Estimates, from a fitted model

For each compound: ML-estimated atomic volume [Å³/atom]; ML-estimated formation enthalpy [eV/atom]; ML-estimated incompressibility [GPa]
B$_{5}$Ba$_{3}$La$_{3}$O$_{15}$ = 13.6, -3.27, 87
Al$_{2}$Ba$_{4}$Br$_{3}$Fe$_{8}$KO$_{18}$ = 16.1, -2.28, 75
Al$_{2}$PdSe$_{4}$ = 24, -0.88, 32.3
Ca$_{2}$H$_{14}$SrTi$_{2}$ = 9.5, -0.45, 48.3
SiTe$_{4}$Zr (#36) = 30, -0.63, 26.7
BaGe$_{2}$Ni$_{2}$O$_{7}$ = 13.0, -2.01, 75
CaGe9Ni = 19.1, -0.18, 76
ZrMn5P3 = 13.0, -0.73, 134
SiH$_{11}$C$_{5}$ClO = 10.8, -0.33, 7.7
As$_{4}$Pt$_{3}$Se$_{16}$Ti$_{2}$ = 23, -0.47, 32.9
Ir2Y5Ge9 = 19.9, -0.83, 101
YbVS2O8 = 12.8, -2.21, 44.9
GeH4SnO7P2 = 12.3, -1.58, 25.9
H$_{13}$Sm$_{6}$ = 12.8, -0.73, 75
GeLa$_{2}$S$_{4}$Se = 24, -1.74, 59
AsEuO$_{3}$ = 13.9, -2.52, 99
FFeH$_{4}$NO$_{4}$Sb = 10.4, -1.14, 36.3
ClGa$_{21}$K$_{6}$Se$_{34}$ = 27, -0.93, 26.4
H$_{2}$Nb$_{2}$O$_{17}$Se$_{4}$Y$_{2}$ = 13.1, -2.02, 62
Ir$_{0.25}$Rh$_{0.75}$Te$_{2}$ = 23, -0.42, 105
AuNaO = 17.3, -0.89, 45.7
Ag$_{4}$BF$_{4}$H$_{8}$NaS = 12.0, -0.87, 30.1
Bi$_{3}$DyK$_{2}$S$_{9}$Si = 26, -0.97, 33.1
Rb2NaNbSe4 = 33, -1.21, 16.2